At the ML-DFT-r2SCAN level, DyNaS2 (R-3m) shows a vibrational free energy F_vib at T = 100 K of 29.4 meV atom⁻¹.
At the ML-DFT-r2SCAN level, GaZn2SbSe6 (R3) shows a vibrational free energy F_vib at T = 100 K of 19.5 meV atom⁻¹.
At the ML-r2SCAN+rVV10 level, ZnCdSSe (Cc) shows a vibrational free energy F_vib at T = 100 K of 24.8 meV atom⁻¹.
At the ML-DFT-r2SCAN level, BiPtZr (F-43m) shows a vibrational free energy F_vib at T = 100 K of 11.6 meV atom⁻¹.